{"formula": "AcBaBS4", "sg": "P21/m", "xc": "ML-r2SCAN+rVV10 and r2SCAN", "hole polaron binding energy [meV]": 83}